# Properties predicted by machine learning for real and hypothetical materials

With ML-r2SCAN+rVV10, we obtain for La6CTe5 [C2/m] a plasma energy of 2.77 eV.
Calculations on Pd5PbSi [P4/mmm] with ML-DFT-r2SCAN yield a plasma energy of 3.50 eV.
Calculations on ScW24Mo7 [Fm-3m] with ML-DFT-r2SCAN yield a plasma energy of 6.03 eV.
With ML-DFT-r2SCAN, we obtain for Ti3Ta [Imm2] a plasma energy of 3.66 eV.